{"formula": "ordered MgSiAs₀.₅P₁.₅", "sg": "C2", "case": "point defect Sr_Mg", "xc": "an ML model of the study of a defect (r2SCAN+rVV10, against HSE06's band edges)", "remark": "further charges may be stable", "defect formation energy E_f (EF at midgap, most favorable chemical potentials) [eV]": 1.72}
{"formula": "FeVO4", "sg": "I41/amd", "case": "La on O's site, in the growth that favours it most", "xc": "ML-r2SCAN with HSE06 band edges", "remark": "further charges may be stable", "E_form (EF at midgap) [eV]": 3.54}
{"formula": "ScNiSb", "sg": "F4̄3m", "case": "point defect Ge_Sb, growth conditions giving the lowest defect formation energy", "xc": "ML-r2SCAN with HSE06 band edges", "remark": "further charges may be stable", "E_form (EF at midgap) [eV]": 0.02}
{"formula": "Sr2Bi2O2Se3", "sg": "C2/m", "case": "La on Sr's site, in the growth that favours it most", "xc": "ML-r2SCAN with HSE06 band edges", "remark": "further charges may be stable", "E_form (EF at midgap) [eV]": 0.21}
{"formula": "BaMn2As2", "sg": "P-3m1", "case": "interstitial As, in the growth that favours it most", "xc": "ML-r2SCAN with HSE06 band edges", "remark": "further charges may be stable", "E_form (EF at midgap) [eV]": 2.39}
{"formula": "zinc(II) oxide (ZnO)", "sg": "P6₃mc", "case": "point defect Li_Zn, growth conditions giving the lowest defect formation energy", "xc": "ML-r2SCAN with HSE06 band edges", "remark": "further charges may be stable", "E_form (EF at midgap) [eV]": 0.78}
{"formula": "Zn₃S₂O₉", "sg": "P2₁/m", "case": "point defect Ag_Zn, growth conditions giving the lowest defect formation energy", "xc": "ML-r2SCAN with HSE06 band edges", "remark": "further charges may be stable", "E_form (EF at midgap) [eV]": 0.55}
{"formula": "CsLuGeS3", "sg": "P21/m", "case": "N on S's site, in the growth that favours it most", "xc": "ML-r2SCAN+rVV10 with HSE06 band edges", "remark": "further charges may be stable", "E_form (EF at midgap) [eV]": 1.69}